Machine-learning estimates, not calculations

Task: estimate the ML-predicted r²SCAN+rVV10 result for a film of Ta2N(0001) [P-31m] on NaRhO2(0001) [R-3m] (remark: this method failed a lab check: work of separation).
Answer: work of separation 1.2 J/m²